crystal  functional  remark  electron barrier [eV]
InAs with a Zr₀.₁Sn₀.₉O₂ overlayer  ML-r2SCAN with hybrid band edges  a learned potential made the glass; this method failed a lab check  0.39
amorphous Ba0.7Nb0.3O1.45 on Si  ML-r2SCAN with hybrid band edges  a learned potential made the glass; this method failed a lab check  1.20
single-layer MoSe₂ with a Mg₂Sc₂O₅ overlayer  ML-r2SCAN with hybrid band edges  a learned potential made the glass; this method failed a lab check  2.76
GaN with a Be₀.₇Hf₀.₃O₁.₃ overlayer  ML-r2SCAN with hybrid band edges  a learned potential made the glass; this method failed a lab check  2.47
amorphous Si0.9Y0.1O1.95 on Si3Ge  ML-r2SCAN with hybrid band edges  a learned potential made the glass; this method failed a lab check  3.19
GaN with a Zr₀.₉Sr₀.₁O₁.₉ overlayer  ML-r2SCAN with hybrid band edges  a learned potential made the glass; this method failed a lab check  1.50
amorphous In0.6Mg0.4O1.3 on InGaAs2  ML-r2SCAN with hybrid band edges, after melting in r2SCAN  this method failed a lab check  0.12
4H-SiC with a Ta₀.₆La₀.₄O₁.₈N₀.₂ overlayer  ML-r2SCAN with hybrid band edges  a learned potential made the glass; this method failed a lab check  0.17
amorphous Si0.6Sr0.4S1.6 on GaN  ML-r2SCAN with hybrid band edges  a learned potential made the glass; this method failed a lab check  2.21
amorphous Y0.6Nb0.4O1.9 on Si  ML-r2SCAN with hybrid band edges  a learned potential made the glass; this method failed a lab check  0.84
single-layer WSe₂ with an Y₀.₆Zr₀.₄O₁.₇ overlayer  ML-r2SCAN with hybrid band edges  a learned potential made the glass; this method failed a lab check  2.32
GaN with a Sn₀.₈Lu₀.₂O₁.₉ overlayer  ML-r2SCAN with hybrid band edges  a learned potential made the glass; this method failed a lab check  -0.90
Ge with a La₀.₈Ta₀.₂O₁.₇ overlayer  ML-r2SCAN with hybrid band edges  a learned potential made the glass; this method failed a lab check  2.83
GaN with a MgSiO₃ overlayer  ML-r2SCAN with hybrid band edges  a learned potential made the glass; this method failed a lab check  3.03
GaAs with a Ta₂Ti₂O₉ overlayer  ML-r2SCAN with hybrid band edges  a learned potential made the glass; this method failed a lab check  0.86
GaP with a La₀.₆Zr₀.₄O₁.₇ overlayer  ML-r2SCAN with hybrid band edges  a learned potential made the glass; this method failed a lab check  1.32
GaN with a Ge₀.₂Zr₀.₈O₂ overlayer  ML-r2SCAN with hybrid band edges  a learned potential made the glass; this method failed a lab check  1.51
GaN with a Zr₀.₈Si₀.₂O₀.₈₇N₀.₂₂ overlayer  ML-r2SCAN with hybrid band edges  a learned potential made the glass; this method failed a lab check  0.98
amorphous Sc0.9Mg0.1O1.45 on monolayer WSe2  ML-r2SCAN with hybrid band edges  a learned potential made the glass; this method failed a lab check  2.16
GaN with an Al₀.₈Zn₀.₂O₁.₄ overlayer  ML-r2SCAN with hybrid band edges  a learned potential made the glass; this method failed a lab check  1.96
Si with a Si₀.₉Pr₀.₁O₁.₄₂N₀.₃₅ overlayer  ML-r2SCAN with hybrid band edges  a learned potential made the glass; this method failed a lab check; 4f levels left out  2.46
InAlAs₂ with a LaN₀.₃₉O₀.₉₁ overlayer  ML-r2SCAN with hybrid band edges  a learned potential made the glass; this method failed a lab check  0.86
GaN with a Tm₀.₈La₀.₂O₁.₅ overlayer  ML-r2SCAN with hybrid band edges  a learned potential made the glass; this method failed a lab check; 4f levels left out  1.51
amorphous Ge0.7Hf0.3O2 on Ge  ML-r2SCAN with hybrid band edges  a learned potential made the glass; this method failed a lab check  1.79
amorphous Ti0.6Al0.4O1.31N0.33 on Si  ML-r2SCAN with hybrid band edges  a learned potential made the glass; this method failed a lab check  0.11
amorphous Al0.5Zr0.5O1.07N0.46 on 4H-SiC  ML-r2SCAN with hybrid band edges  a learned potential made the glass; this method failed a lab check  0.15
4H-SiC with a Zr₀.₉Mg₀.₁O₁.₉ overlayer  ML-r2SCAN with hybrid band edges  a learned potential made the glass; this method failed a lab check  0.36
4H-SiC with a Ti₀.₈As₀.₂O₂.₁ overlayer  ML-r2SCAN with hybrid band edges  a learned potential made the glass; this method failed a lab check  -0.03
amorphous Sm0.8Ta0.2O1.7 on InP  ML-r2SCAN with hybrid band edges  a learned potential made the glass; this method failed a lab check; 4f levels left out  2.41
GaN with a P₀.₆Ta₀.₄O₂.₅ overlayer  ML-r2SCAN with hybrid band edges  a learned potential made the glass; this method failed a lab check  2.40
4H-SiC with an Y₀.₆Ge₀.₄O₁.₇ overlayer  ML-r2SCAN with hybrid band edges  a learned potential made the glass; this method failed a lab check  0.25
Si with a Tb₀.₈Pr₀.₂O₁.₅ overlayer  ML-r2SCAN with hybrid band edges  a learned potential made the glass; this method failed a lab check; 4f levels left out  1.54